Every entry in this file is a machine-learned estimate of what the listed functional would return, not a calculated or measured result. Some random noise has been added.

According to estimated r²SCAN+rVV10, the relaxed adhesion energy (work per area to split the interface, minimized over which surface keeps the impurity) for Rh(111) on WO3(010) with an amount of boron equivalent to 0.41 ML trapped beneath the film (remark: this method failed a lab check: a work of adhesion's change between two substrates) equals 1.3 J m-2.
Property: complex binding energy (neutral defects, isolated defects minus complex); system: a complex of vanadium incorporated on the beryllium sublattice and chromium in an interstitial position in wurtzite BeO (No. 186); estimated HSE06 value: 2.2 eV.
The dopant segregation energy that estimated r2SCAN assigns to an extra iron atom between lattice sites at the plane of contact between Dy0.9Si0.1O1.55 and SiGe(001) (remark: an idealized interface; a learned potential made the glass) is -2.2 eV.
For one scandium atom in an interstitial position at the plane of contact between BeAu and Si(111) (remark: an idealized interface), estimated r2SCAN gives the dopant segregation energy (best interface site relative to the semiconductor interior, negative if the interface is preferred) as about -1.6 eV.
For the interface segregation energy of one chlorine atom in an interstitial position placed at the NiSi-on-Ge(111) interface (remark: an idealized interface), estimated r2SCAN yields about -2.78 eV.
Property: binding energy (positive if they attract) (between neutral defects); system: the complex formed by interstitial Co and Y replacing Cd in zinc-blende CdTe; estimated HSE06 value: about 1.3 eV.
[estimated r2SCAN] The segregation energy for substitutional carbon located at the Si(001)/Lu0.8Ti0.2O1.6 boundary (remark: an idealized interface; a learned potential made the glass) is about -0.9 eV.
For the incremental binding energy (separate cluster and interstitial minus the combined complex, all neutral) for the complex formed when carbon at an interstitial site joins the vacancy-centred BV cluster in diamond cubic Si (Fd-3m, cubic), the estimated HSE06 value is about 5.3 eV.
Result for interstitial oxygen attached to a cluster of one Ge substituted next to a vacancy in diamond cubic silicon (Fd-3m), estimated HSE06 level, interstitial detachment energy (cost of moving the added interstitial far from the cluster, all species neutral): 2.43 eV.
Estimated r²SCAN+rVV10 puts the interfacial work of separation (both surfaces relaxed, impurity retained by the one that binds it more strongly) for In(101) on BaF2(111) with boron at an areal density of 10.6 nm^-2 where the two meet (remark: this method failed a lab check: a work of adhesion's change between two substrates) at about 0.5 J m-2.
We report the estimated r²SCAN+rVV10 relaxed work of separation for V(110) on Hf-terminated SrHfO3(101) with nitrogen impurities at 5.3e14 cm⁻² trapped beneath the film (remark: this method failed a lab check: a work of adhesion's change between two substrates) as about 1.53 J m-2.
